Surrogate-model predictions

C-type Lu2O3 (110) with a C-type Dy2O3 (110) overlayer | ML-estimated r2SCAN+rVV10 | interfacial work of separation 2.9 J/m²
orthorhombic CaH2 (001) with an orthorhombic Mo2C (101) overlayer | ML-estimated r2SCAN+rVV10 (remark: this method failed a lab check: work of separation) | interfacial work of separation 2.3 J/m²
orthorhombic CaTi2O4 (001) with a TiSi2 (111) (Fddd) overlayer | ML-estimated r2SCAN+rVV10 | interfacial work of separation 1.5 J/m²
cubic ZnSe (100) with a tetragonal MnGa (001) overlayer | ML-estimated r2SCAN+rVV10 (remark: this method failed a lab check: work of separation) | interfacial work of separation 1.7 J/m²
TiSi2 (111) (Fddd) with a cubic LaMg (100) overlayer | ML-estimated r2SCAN+rVV10 | interfacial work of separation 2.8 J/m²
SiO2 (001) (I-42d) with an orthorhombic Sc2Te3 (001) overlayer | ML-estimated r2SCAN+rVV10 | interfacial work of separation 1.1 J/m²
Ta (110) coating on Nb2C (0001) | ML-estimated r2SCAN+rVV10 (remark: this method has passed no lab check, and failed one on pairs that react) | interfacial work of separation 5.4 J/m²
rhombohedral YOF (0001) with a cubic Nb3Pt (111) overlayer | ML-estimated r2SCAN+rVV10 (remark: this method failed a lab check: work of separation) | interfacial work of separation 1 J/m²
cubic Si (111) with a tetragonal TaP (001) overlayer | ML-estimated r2SCAN+rVV10 (remark: this method failed a lab check: work of separation) | interfacial work of separation 4.3 J/m²
rhombohedral Y6WO12 (10-11) with a hcp Os (10-11) overlayer | ML-estimated r2SCAN+rVV10 (remark: this method failed a lab check: work of separation) | interfacial work of separation 2.4 J/m²
Im-3m W(110) on R-3c LaCuO3(11-20) | ML-estimated r2SCAN+rVV10 | interfacial work of separation 4.6 J/m²
Pd (111) coating on PbF2 (111) | ML-estimated r2SCAN+rVV10 (remark: this method failed a lab check: a work of adhesion's change between two substrates) | interfacial work of separation 0.9 J/m²